Estimated by a model fitted to DFT

compound; symmetry; case; functional; remark; result
beta-Ga2O3; -; substitutional Si on the Ga site neighboring substitutional Si on the Ga site; ML-HSE; -; binding energy (positive if they attract) (Si_Ga(+1) + Si_Ga(+1) → Si_Ga–Si_Ga(+2)) -0.3 eV
cubic InP; F-43m, cubic; F interstitial neighboring the Li interstitial; ML-HSE; shallow levels aren't counted; transition level below conduction band (+2/0) 1.33 eV
B3 AlAs; -; substitutional Cl on the As site neighboring substitutional Zn on the Al site; ML-predicted HSE; -; binding energy (positive if they attract) (Cl_As(+2) + Zn_Al(-1) → Cl_As–Zn_Al(+1)) 1.19 eV
monoclinic ZrO2; P21/c, monoclinic; substitutional Fe on the Zr site neighboring substitutional Ge on the Zr site; ML-HSE; -; binding energy (positive if they attract) (Fe_Zr(+1) + Ge_Zr(+1) → Fe_Zr–Ge_Zr(+2)) 0.07 eV
HfO2; Pca21; In on Hf's site next to Li on Hf's site; ML-estimated HSE; -; binding energy (positive if they attract) (between neutral defects) 0.95 eV
4H-SiC; -; substitutional Mg on the Si site neighboring substitutional N on the Si site; ML-estimated HSE; shallow levels aren't counted; transition level above valence band (+1/0) 0.37 eV
cubic GaP; -; N interstitial neighboring the Ni interstitial; ML-predicted HSE; shallow levels aren't counted; transition level above valence band (0/-1) 1.09 eV
wurtzite AlN; -; substitutional La on the Al site neighboring substitutional Zr on the Al site; estimated HSE; shallow levels aren't counted; transition level above valence band (0/-1) 5.02 eV